Estimates for ideal, clean interfaces

With surrogate r2SCAN+rVV10, we obtain for a film of TaO2 (101) on NaBiO3 (0001) (remark: this method failed a lab check: work of separation) a work of separation of 5.15 J/m².
Calculations on a film of MnPt (101) on Ti (10-10) with surrogate r2SCAN+rVV10 yield a work of separation of 4.51 J/m².